Machine-learning estimates, not calculations

With surrogate HSE06, we obtain for an interstitial F atom with La on the Al sublattice as its nearest neighbour in corundum (Al2O3) a binding energy of the complex formed via La_Al(0) + F_i(0) → La_Al–F_i(0) of 0.81 eV.

With estimated HSE06, we obtain for a complex of calcium substituting for hafnium and iodine replacing an oxygen atom in m-HfO2 an equilibrium binding energy at the conduction band's bottom of 0.51 eV.

With ML-r2SCAN, we obtain for Co migration by the interstitial mechanism in MgO (Fm-3m) (rock-salt, charge +3) a migration enthalpy of 1.26 eV.

Calculations on a Cr_i interstitial paired with an O_i interstitial in m-ZrO2 with ML-predicted HSE06 yield a charge-conserving binding energy for Cr_i(0) + O_i(-2) → Cr_i–O_i(-2) of 0.3 eV.

Calculations on the Mg_Ca-O_F complex in CaF2 (Fm-3m) with ML-HSE06 yield a binding energy (positive if they attract) (Mg_Ca(0) + O_F(+1) → Mg_Ca–O_F(+1)) of 0.46 eV.

Calculations on a complex of the Cl-on-As substitution and Al on the Ga sublattice at nearest-neighbour separation in zinc-blende GaAs with ML-estimated HSE06 yield a binding energy of the neutral pair of 0.36 eV.

Calculations on a complex of a Be_Al substitution and Mg replacing an Al atom in rhombohedral LaAlO3 with ML-predicted HSE06 yield a complex binding energy, Be_Al(0) + Mg_Al(-1) → Be_Al–Mg_Al(-1) of 0.19 eV.

Calculations on substitutional C on the N site and interstitial Ni side by side in wurtzite AlN (P63mc) with ML-HSE06 (remark: shallow levels aren't counted) yield a +1/0 thermodynamic level (from VBM) of 2.08 eV.

Calculations on the Be_i defect in the first coordination shell of Se substituting for O in fluorite CeO2 with ML-estimated HSE06 yield a binding energy of the neutral pair of 0.41 eV.

With surrogate HSE06, we obtain for silver at a tin site paired with a vacant oxygen site in cassiterite (SnO2) (remark: shallow levels aren't counted) a transition level below conduction band (+1/0) of 2.15 eV.

Calculations on the C_Ge-P_Ge pair in alpha-quartz GeO2 (P3121) with surrogate HSE06 (remark: shallow levels aren't counted) yield a ε(+2/+1) referenced to the valence band edge of 0.22 eV.

With surrogate HSE06, we obtain for one Ti atom in place of a host Be atom next to a single Na atom replacing Be in alpha-BeO (remark: shallow levels aren't counted) a transition level below conduction band (0/-1) of 3.51 eV.

Calculations on Cr on interstitial sites carrying total charge +1 in CdTe (F-43m) (zinc-blende) with estimated HSE06 yield a migration barrier of 0.46 eV.

Calculations on P at a site normally held by C next to S substituting for Si in 4H-SiC with surrogate HSE06 (remark: shallow levels aren't counted) yield a +2/+1 level relative to the VBM of 1.28 eV.

Calculations on F substituting for N next to a Ga_N substitution in cubic BN with ML-predicted HSE06 yield a defect-pair binding energy for F_N(+2) + Ga_N(0) → F_N–Ga_N(+2) of 0.91 eV.

Calculations on interstitial copper diffusion in La2O3 (P-3m1) (hexagonal, charge 0) with estimated r2SCAN yield a kinetic barrier to long-range diffusion of 0.51 eV.

With ML-estimated r2SCAN, we obtain for Sn(i) [0] in WS2 (bulk 2H) a kinetic barrier to long-range diffusion of 1.12 eV.

Calculations on the nearest-neighbour configuration of one B atom in place of a host C atom and one Te atom in place of a host C atom in cubic diamond (C) with ML-estimated HSE06 yield a binding energy for B_C(-1) + Te_C(+1) → B_C–Te_C(0) of 1.77 eV.

With ML-HSE06, we obtain for La on In's site next to Si on Zn's site in InGaZnO4 (P2/m) (an ordered alloy) a reaction energy gain for La_In(0) + Si_Zn(+2) → La_In–Si_Zn(+2) of 0.13 eV.

With ML-estimated HSE06, we obtain for a nearest-neighbor pair of a Li atom at an interstitial site and a V_O vacancy in Hf0.5Zr0.5O2 in hafnia's polar orthorhombic form, with Hf and Zr in alternate (001) planes a reaction energy gain for v_O(+2) + Li_i(+1) → v_O–Li_i(+3) of 0 eV.

With ML-predicted HSE06, we obtain for the 1NN complex of an extra Mn atom between lattice sites with Pd on the Si sublattice in c-Si a complex binding energy for total charge 0 of 1.46 eV.

Calculations on P migration by the vacancy mechanism in Au (Fm-3m) (fcc, on Au's site, paired with a vacancy of Au) with surrogate r2SCAN yield an energy barrier for diffusion (excluding formation) of 0.25 eV.

With ML-estimated HSE06, we obtain for a C atom occupying a Ga site paired with Mg substituting for Ga in β-Ga2O3 a binding energy (positive if they attract) (C_Ga(+2) + Mg_Ga(0) → C_Ga–Mg_Ga(+2)) of 0.72 eV.

With surrogate HSE06, we obtain for the nearest-neighbour configuration of an interstitial Cl atom and Se at a site normally held by O in HfSiO4 (I41/amd) (remark: shallow levels aren't counted) a transition level above valence band (+5/+3) of 0.04 eV.

Calculations on an extra, interstitial F atom paired with interstitial N in c-BAs with surrogate HSE06 (remark: shallow levels aren't counted) yield a E(-1/-2) − E_VBM of 1.35 eV.

Calculations on F on the P sublattice in the first coordination shell of one Na atom in an interstitial position in zinc-blende GaP with ML-estimated HSE06 yield a charge-neutral pair binding energy of 1.29 eV.

Calculations on the As_In-Y_In complex in zinc-blende InP (F-43m) with ML-HSE06 yield an equilibrium binding energy at the valence band's top of 0.11 eV.

With estimated HSE06, we obtain for a complex of molybdenum at a gallium site and an extra, interstitial oxygen atom in In0.5Ga0.5As, with In and Ga in alternate (001) planes (the real alloy is mostly random) a binding energy (positive if they attract) (Mo_Ga(0) + O_i(0) → Mo_Ga–O_i(0)) of 0.17 eV.

With ML-estimated HSE06, we obtain for an extra, interstitial sodium atom beside tin substituting for germanium in germanium a binding energy (Fermi level at the valence band's top) of 0.04 eV.

With estimated HSE06, we obtain for the Ta_Ga substitutional defect directly beside C substituting for N in wurtzite GaN (P63mc) a complex binding energy with E_F at mid-gap of 1.41 eV.